Values estimated by a neural network for known or invented materials

We ran ML-HSE06 + SOC on the GaAsP (P content 68.75%)/HgZnS (Hg content 50%) interface on a (001) GaAs substrate (remark: this method failed a lab check) and found that its Ev(GaAs₀.₃₁₂₅P₀.₆₈₇₅) - Ev(Hg₀.₅Zn₀.₅S) is 0.8 eV. When the In₀.₅Al₀.₀₆₂₅Ga₀.₄₃₇₅As/In₀.₄₃₇₅Al₀.₅₆₂₅As₀.₆₂₅P₀.₃₇₅ interface on a (001) GaAs substrate is calculated with ML-HSE06 + SOC (remark: this method failed a lab check), the Ev(In₀.₅Al₀.₀₆₂₅Ga₀.₄₃₇₅As) - Ev(In₀.₄₃₇₅Al₀.₅₆₂₅As₀.₆₂₅P₀.₃₇₅) is 0.5 eV. We ran ML-HSE06 + SOC on the In₀.₃₇₅Ga₀.₆₂₅As₀.₁₂₅Sb₀.₈₇₅/InAsSb (Sb content 18.75%) interface on a (110) GaAs substrate (remark: this method failed a lab check) and found that its Ev(In₀.₃₇₅Ga₀.₆₂₅As₀.₁₂₅Sb₀.₈₇₅) - Ev(InAs₀.₈₁₂₅Sb₀.₁₈₇₅) is 0.5 eV. When Al0.0625Ga0.9375As/In0.1875Al0.8125As0.625P0.375 on GaAs(001) is calculated with ML-HSE06 + SOC (remark: this method failed a lab check), the Ev(Al₀.₀₆₂₅Ga₀.₉₃₇₅As) - Ev(In₀.₁₈₇₅Al₀.₈₁₂₅As₀.₆₂₅P₀.₃₇₅) is 0.6 eV. When In0.875Al0.125As0.3125P0.6875/In0.25Al0.75As0.875Sb0.125 on InP(110) is calculated with ML-HSE06 + SOC (remark: this method failed a lab check), the Ev(In₀.₈₇₅Al₀.₁₂₅As₀.₃₁₂₅P₀.₆₈₇₅) - Ev(In₀.₂₅Al₀.₇₅As₀.₈₇₅Sb₀.₁₂₅) is -0.2 eV. When the AlGaAs (Al content 62.5%)/AlGaAs (Al content 25%) interface on a (001) GaP substrate is calculated with ML-HSE06 + SOC (remark: this method failed a lab check), the Ev(Al₀.₆₂₅Ga₀.₃₇₅As) - Ev(Al₀.₂₅Ga₀.₇₅As) is -0.2 eV. When the AlGaAs (Al content 50%)/InAlAs (In content 18.75%) interface on a (001) GaAs substrate is calculated with ML-HSE06 + SOC (remark: this method failed a lab check), the Ev(Al₀.₅Ga₀.₅As) - Ev(In₀.₁₈₇₅Al₀.₈₁₂₅As) is 0.1 eV. When the In₀.₁₂₅Al₀.₈₇₅P₀.₂₅Sb₀.₇₅/Al₀.₁₈₇₅Ga₀.₈₁₂₅As₀.₅Sb₀.₅ interface on a (001) In₀.₈₁₂₅Ga₀.₁₈₇₅As substrate is calculated with ML-HSE06 + SOC (remark: this method failed a lab check), the Ev(In₀.₁₂₅Al₀.₈₇₅P₀.₂₅Sb₀.₇₅) - Ev(Al₀.₁₈₇₅Ga₀.₈₁₂₅As₀.₅Sb₀.₅) is -0.2 eV. We ran ML-HSE06 + SOC on the InGaAs (In content 43.75%)/InGaAs (In content 50%) interface on a (001) In₀.₅Al₀.₅As substrate (remark: this method failed a lab check) and found that its Ev(In₀.₄₃₇₅Ga₀.₅₆₂₅As) - Ev(In₀.₅Ga₀.₅As) is 0.0 eV. We ran ML-HSE06 + SOC on the In₀.₂₅Al₀.₁₈₇₅Ga₀.₅₆₂₅As/Al₀.₈₁₂₅Ga₀.₁₈₇₅As₀.₇₅Sb₀.₂₅ interface on a (001) GaAs substrate (remark: this method failed a lab check) and found that its Ev(In₀.₂₅Al₀.₁₈₇₅Ga₀.₅₆₂₅As) - Ev(Al₀.₈₁₂₅Ga₀.₁₈₇₅As₀.₇₅Sb₀.₂₅) is 0.0 eV. We ran ML-HSE06 + SOC on Al0.3125Ga0.6875As0.8125P0.1875/In0.3125Al0.6875As0.6875P0.3125 on GaAs(001) (remark: this method failed a lab check) and found that its Ev(Al₀.₃₁₂₅Ga₀.₆₈₇₅As₀.₈₁₂₅P₀.₁₈₇₅) - Ev(In₀.₃₁₂₅Al₀.₆₈₇₅As₀.₆₈₇₅P₀.₃₁₂₅) is 0.2 eV. When the SiGe (Ge content 68.75%)/SiGe (Ge content 37.5%) interface on a (001) Si₀.₂₅Ge₀.₇₅ substrate is calculated with ML-HSE06 + SOC (remark: this method failed a lab check), the Ev(Si₀.₃₁₂₅Ge₀.₆₈₇₅) - Ev(Si₀.₆₂₅Ge₀.₃₇₅) is 0.2 eV.